Estimates, from a fitted model

# ML-estimated band gap [electron volts]; ML-estimated bulk modulus B [GPa]; ML-estimated Debye temperature [kelvin]; ML-estimated total thermal conductivity [W/(cm K)]
silver dysprosium tin sulfide (AgDySnS4), 1.58 66 230 0.0105
zirconium tungsten molybdenum chloride (Zr2W0.9Mo0.1Cl6), 1.13 28 201 0.0252
Al0.2In0.8As, 0.84 62 261 0.068
NaSm0.02Er0.98O2, 6.02 100 429 0.0460
LiHSe, 3.94 15 219 0.0358
CeZnOSe, 1.95 74 272 0.0213
indium terbium beryllium oxide (In1.98Tb0.02BeO4), 3.65 180 481 0.086
sodium zinc oxide (Na3ZnO4), 2.89 59 429 0.0232
Li0.8Na0.2MgVO4, 3.45 90 582 0.0359
Li3WClO4, 5.19 40 329 0.0214
Na2Ba5Si4O14, 6.17 76 376 0.0142
Ga(BrO3)3 (space group P63), 4.84 27 262 0.0187
Ag3Te2Pd0.05Au0.95 (space group I4132), 0.57 51 133 0.00315
potassium cesium iron oxide (K8Cs6Fe4O11), 2.10 36 208 0.0103
ZrCl3.76Br0.24, 4.27 12 172 0.0109
zinc copper molybdenum oxide (ZnCu2Mo2O8), 1.83 64 317 0.0137